Formula  Symmetry  Case  Theory  Remark  Result
TiO2  P21/c  Nb on Ti's site  ML-HSE06  further charges may be stable  ε(0/-) − Ev 3.75 eV
MgSr₂P₂  Cmc2₁  -  ML-GW (G0W0 from HSE06)  -  predicted electronic band gap 2.53 eV
amorphous SiN (atomic ratio Si:N = 92:8, 2.399 g/cm3)  -  -  ML-r²SCAN+rVV10  a learned potential made the glass  formation energy relative to the pure elements 0.14 eV atom⁻¹
BeCrP  P4/nmm  -  ML-r²SCAN  -  ħω_p 2.47 eV
Ba2LaInSe5  Cmc21  -  ML-r²SCAN and r²SCAN+rVV10  -  clamped-ion dielectric permittivity ε(∞) 6.15
MnScPO  P4/nmm  (1 0 2) surface plane, from the bulk band edges  ML-HSE06  -  valence band maximum below the vacuum level 4.57 eV
K(110) bonded to PbF₂(111)  -  -  ML-r²SCAN+rVV10  this method failed a lab check  W_sep 0.55 J/m^2
Sn₂₀Ga₂In₃As₂₅  P2₁  -  ML-r²SCAN and r²SCAN+rVV10  -  static k value 16.1
amorphous SiO2/HfO2 with an oxide layer of 50% Sr and 50% P  -  -  ML-r²SCAN  a learned potential made the glass; this method failed a lab check; the HfO2 is largely crystalline  ΔVt -0.680 V
AlMnSi₂  Cmcm  (1 1 1) surface plane  ML-r²SCAN  -  surface energy 1.59 J/m^2
Be₂GeS₄  Pmn2₁  -  ML-r²SCAN+rVV10  -  bulk modulus B0 65 GPa
film of SnSb on a-Al₂O₃  -  -  ML-r²SCAN  a learned potential made the glass; this method failed a lab check  effective work function 4.41 eV